ML-r2SCAN gives monoclinic PdCo₂Y₃ (P2₁) an interband contribution to ε2 at 1 eV of 32.5.

ML-r2SCAN gives tetragonal InLaSr₂Ba (P4/mmm) an interband contribution to ε2 at 1 eV of 25.8.

ML-r2SCAN predicts that trigonal Ru₃Ni₁₀Fe₈Ga₃Zn₄ (P-3) has an interband contribution to ε2 at 1 eV of 40.0.

ML-r2SCAN predicts that Sc2HfGaC (P4/mmm) has an interband contribution to ε2 at 1 eV of 1.87.

ML-r2SCAN predicts that tetragonal CrBa₂S₄ (I4/mmm) has an interband contribution to ε2 at 1 eV of 3.47.

ML-r2SCAN predicts that hexagonal ZnCd₂Cu₃ (P6₃/mmc) has an interband contribution to ε2 at 1 eV of 35.4.

ML-r2SCAN gives hexagonal Nb₆MoPd (P-6m2) an interband contribution to ε2 at 1 eV of 66.

ML-r2SCAN gives tetragonal Sn₂Au₂La (P4/nmm) an interband contribution to ε2 at 1 eV of 24.2.